These calculated values have been blurred a little, so none is exact.

Question: For a C–O defect pair ($\mathrm{C_{Si}}$–$\mathrm{O_{i}}$) in 4H-silicon carbide (remark: C_Si–O_i(+3) can rearrange into a lower defect; the host may rearrange around C_Si–O_i(+3); C_Si–O_i can rearrange into a lower defect), what is the metastable (3+/2+) thermodynamic transition level below the conduction band edge in approximate HSE06? Answer: about 3.44 eV.
Our approximate r2SCAN estimate of the highest transition-state energy among solute hops for Cu migration by the vacancy mechanism in ZnSe (F-43m, zinc-blende, on Zn's site, paired with a vacancy of Zn, charge -3) (remark: The guest and the vacancy have formal charges of one sign, so they may repel, and be kept together only by the definition) is 0.50 eV.
We report the approximate r2SCAN+rVV10 with HSE06 band edges VBO (SrTiO$_{3}$ − ZnS) for cubic SrTiO$_{3}$ (110)/cubic ZnS (110) as -1.72 eV.
Result for Al migration by the interstitial mechanism in Ge (Fd-3m, diamond-cubic, charge +1), approximate r2SCAN level, energy barrier for three-dimensional migration: about 1.21 eV.
Turning to a C–C defect pair (CAl–CAl) in α-aluminum oxide, the approximate r2SCAN metastable (2-/3-) thermodynamic transition level above the valence band edge amounts to about 4.6 eV.
Note that the approximate r2SCAN lowest energy found relative to the nearest-neighbour configuration for defects 4.7 Å apart in charge state +2 for a S–Sn defect pair (SAs–SnGa) in zinc-blende gallium arsenide is about -0.03 eV.
For substitutional Cd on the Al, Ga or In site at the In$_{0.5}$Al$_{0.5}$P/In$_{0.5}$Ga$_{0.5}$P(001) heterointerface (1.55·10¹⁴ at./cm²), the site energy w.r.t. the main interface site (substituting for Ga, 4th In$_{0.5}$Ga$_{0.5}$P atomic layer) at the approximate HSE06 level of theory is about -0.03 eV.
In the case of C in place of Ge or Si at the interface of Ge on Si(001) (0.84×10¹⁴ per cm²), the E$_{seg}$ (from bulk Ge) from approximate r2SCAN is -0.39 eV.
When a Bi–N defect pair ($\mathrm{Bi_{Si}}$–$\mathrm{N_{i}}$) in diamond cubic silicon is treated with approximate HSE06, the (+/0) thermodynamic transition level below the conduction band edge is 0.7 eV.
With approximate r2SCAN, the segregation energy from bulk In$_{0.5}$Al$_{0.5}$As for substitutional Cd on the Al, Ga or In site at the In$_{0.5}$Al$_{0.5}$As/In$_{0.5}$Ga$_{0.5}$As(001) heterointerface (0.72·10¹⁴ at./cm²) is -0.17 eV.
For the metastable (0/-) thermodynamic transition level above the valence band edge of a vacancy of S next to interstitial H in zinc-blende ZnS (F-43m), approximate r2SCAN yields 1.8 eV.
